To the reader: each result here is what a machine-learned model estimates the named functional would give, not a calculation or measurement. Some random noise has been added.

ML-HSE06 | the nearest-neighbour configuration of the Ti_i defect and Mn on the B sublattice in cubic BN | neutral-state binding energy | 1.5 eV
The ML-HSE06 data give the neutral-pair binding energy (positive when the pair is more stable than its separate neutral parts) for the 1NN complex of an extra Cl atom between lattice sites with Cl substituting for O in bixbyite Y2O3 as 3.47 eV.
The solute segregation energy (energy with the dopant at its preferred interface site less that with it in the semiconductor) obtained with ML-r2SCAN for Ga on a host lattice site at the interface of Ge(110) with an overlayer of Ni2Si (remark: an idealized interface) is about -0.66 eV.
In this work, the association energy (energy released on pairing, with all species neutral) for Ru at an interstitial site and the Bi_O substitutional defect on neighbouring sites in bixbyite Y2O3 at the ML-HSE06 level is 3.12 eV.
